Surrogate-model predictions

Task: estimate the ML-estimated HSE06 result for the Zr-on-Hf substitution immediately neighbouring an extra Cr atom between lattice sites in monoclinic HfO2 [P21/c] (remark: shallow levels aren't counted).
Answer: transition level above valence band (+4/+3) 1.11 eV

Q: What does ML-predicted HSE06 give for the V_Si-K_i complex in α-quartz SiO2 (remark: shallow levels aren't counted)?
A: The -2/-3 level, VBM-referenced is 5.34 eV.

Q: What does estimated HSE06 give for Sb in place of one Si atom beside a C atom occupying a Si site in 4H-SiC (remark: shallow levels aren't counted)?
A: The ε(+1/-1) above the valence band maximum is 3.12 eV.

Task: estimate the ML-estimated HSE06 result for Sn at a site normally held by Ti with the C-on-O substitution as its nearest neighbour in anatase TiO2.
Answer: binding energy (positive if they attract) (C_O(+4) + Sn_Ti(0) → C_O–Sn_Ti(+4)) 0.26 eV